Machine-learning estimates, not calculations

Task: estimate the estimated r2SCAN+rVV10 result for I41/amd Sn(100) on C2/c Nb2O5(001) (remark: this method failed a lab check: work of separation).
Answer: ideal work of separation 0.4 J/m2

Q: What does estimated r2SCAN+rVV10 give for Be (0001) bonded to LiAlO$_{2}$ (100) (remark: this method failed a lab check: a work of adhesion's change between two substrates)?
A: The ideal work of separation is 0.45 J/m2.

Q: What does estimated r2SCAN+rVV10 give for a film of HfGe$_{2}$ (021) on RbSmS$_{2}$ (0001) (remark: this method failed a lab check: work of separation)?
A: The ideal work of separation is 0.31 J/m2.

Task: estimate the estimated r2SCAN+rVV10 result for a film of NbB (111) on VIr$_{3}$ (110).
Answer: ideal work of separation 6.55 J/m2

Q: What does estimated r2SCAN+rVV10 give for a film of RbCaF$_{3}$ (110) on CdTe (110)?
A: The ideal work of separation is 0.63 J/m2.

Task: estimate the estimated r2SCAN+rVV10 result for a film of BeS (111)A on CaMg$_{2}$N$_{2}$ (0001).
Answer: ideal work of separation 2.03 J/m2

Q: What does estimated r2SCAN+rVV10 give for P63/mmc MoTe2(0001) on Cmcm KCuO2(110)?
A: The ideal work of separation is 0.24 J/m2.

Task: estimate the estimated r2SCAN+rVV10 result for a film of Ge (110) on Ga$_{2}$AsP (112) [zincblende (110)].
Answer: ideal work of separation 2.2 J/m2

Task: estimate the estimated r2SCAN+rVV10 result for a film of NdOBr (001) on Sr$_{2}$TiO$_{4}$ (001).
Answer: ideal work of separation 0.34 J/m2

Q: What does estimated r2SCAN+rVV10 give for a film of TaRuSb (110) on BiInO$_{3}$ (010)?
A: The ideal work of separation is 2.61 J/m2.

Task: estimate the estimated r2SCAN+rVV10 result for a film of IrSi (101) on TaGe$_{2}$ (0001).
Answer: ideal work of separation 2.96 J/m2

Q: What does estimated r2SCAN+rVV10 give for P6/mmm NbAu2(10-10) on Pm-3m ScPt3(100)?
A: The ideal work of separation is 5.5 J/m2.

Task: estimate the estimated r2SCAN+rVV10 result for Fm-3m TiN(100) on Pm-3m BaSnO3(110) (remark: this method failed a lab check: work of separation).
Answer: ideal work of separation 2.28 J/m2

Q: What does estimated r2SCAN+rVV10 give for a film of Pt$_{2}$Si$_{3}$ (10$\bar{1}$0) on TiN (100)?
A: The ideal work of separation is 1.55 J/m2.

Task: estimate the estimated r2SCAN+rVV10 result for a film of ZrTe (11$\bar{2}$0) on Ca$_{3}$SiO (110) (remark: this method failed a lab check: work of separation).
Answer: ideal work of separation 1.29 J/m2

Task: estimate the estimated r2SCAN+rVV10 result for R-3m PdCoO2(0001) on P63/mmc Ti(0001).
Answer: ideal work of separation 7.11 J/m2

Task: estimate the estimated r2SCAN+rVV10 result for R-3m CaGa2As2(10-14) on R-3m Ba2PCl(0001).
Answer: ideal work of separation 0.46 J/m2

Q: What does estimated r2SCAN+rVV10 give for a film of Rh (110) on LiPd (10$\bar{1}$0)?
A: The ideal work of separation is 3.41 J/m2.

Q: What does estimated r2SCAN+rVV10 give for a film of Ti$_{5}$Se$_{4}$ (110) on NaHF$_{2}$ (01$\bar{1}$2) (remark: this method failed a lab check: work of separation)?
A: The ideal work of separation is 0.5 J/m2.

Q: What does estimated r2SCAN+rVV10 give for a film of TaIr$_{3}$ (100) on SrZn$_{2}$As$_{2}$ (10$\bar{1}$1) (remark: this method failed a lab check: work of separation)?
A: The ideal work of separation is 2.43 J/m2.

Q: What does estimated r2SCAN+rVV10 give for a film of ErNiSb (110) on GaSb (100)?
A: The ideal work of separation is 1.49 J/m2.

Task: estimate the estimated r2SCAN+rVV10 result for I41md NbP(101) on I41/amd CaCrO4(110) (remark: this method failed a lab check: work of separation).
Answer: ideal work of separation 1.14 J/m2

Q: What does estimated r2SCAN+rVV10 give for a film of Nb$_{4}$N$_{5}$ (001) on Zr$_{2}$Si (001)?
A: The ideal work of separation is 3.86 J/m2.

Task: estimate the estimated r2SCAN+rVV10 result for a film of TaC (100) on CoSn (0001).
Answer: ideal work of separation 3.02 J/m2

Task: estimate the estimated r2SCAN+rVV10 result for Fd-3m NdPt2(110) on Pm-3n Nb3Sn(110).
Answer: ideal work of separation 4.84 J/m2

Q: What does estimated r2SCAN+rVV10 give for P63/mmc Ti3AlC2(0001) on Cmcm CaTi2O4(021)?
A: The ideal work of separation is 3.26 J/m2.

Q: What does estimated r2SCAN+rVV10 give for Cmcm NiB(010) on Imm2 Cu2SnTe3(010)?
A: The ideal work of separation is 1.19 J/m2.

Task: estimate the estimated r2SCAN+rVV10 result for a film of Ti$_{3}$SiC$_{2}$ (0001) on BaH$_{2}$ (001) (remark: this method failed a lab check: work of separation).
Answer: ideal work of separation 1.84 J/m2

Q: What does estimated r2SCAN+rVV10 give for Rh(001) on IrSi(011) (MnP structure) (remark: this method has passed no lab check, and failed one on pairs that react)?
A: The ideal work of separation is 4.23 J/m2.

Q: What does estimated r2SCAN+rVV10 give for P213 RhSi(110) on I41/a HfGeO4(001) (remark: this method failed a lab check: work of separation)?
A: The ideal work of separation is 0.79 J/m2.

Task: estimate the estimated r2SCAN+rVV10 result for a film of La$_{2}$BiO$_{2}$ (101) on c-BN (100) (remark: this method failed a lab check: work of separation).
Answer: ideal work of separation 1.7 J/m2

Q: What does estimated r2SCAN+rVV10 give for Al(111) on N-ended Ta2N(11−21) (ε-Fe2N structure) (remark: this method has passed no lab check, and failed one on pairs that react)?
A: The ideal work of separation is 1.9 J/m2.